Surrogate-model predictions

1. tetragonal Mn2Au(001)/tetragonal Ti4O5(001) interface: surrogate r2SCAN+rVV10 W_sep 2.4 J m-2
2. 413 MAX phase AlTi4N3(0001)/orthorhombic Ag3Sn(100) interface: surrogate r2SCAN+rVV10 W_sep 3.61 J m-2
3. cubic GeTe(111)/cubic CdSe(111)A interface: surrogate r2SCAN+rVV10 W_sep 0.62 J m-2
4. face-centered cubic Al(111)/rhombohedral AlF3(11-20) interface: surrogate r2SCAN+rVV10 (remark: this method failed a lab check: work of separation) W_sep 0.27 J m-2